- AgScO$_2$ in R$\bar{3}$m, neutral oxygen monovacancy ($\mathrm{V_{O}}$), O-rich: ML-r2SCAN formation energy 4.7 eV
- (110) Hf$_2$Fe$_4$Ge$_5$ surface in Fm$\bar{3}$m: ML-r2SCAN surface energy 1.4 J/m²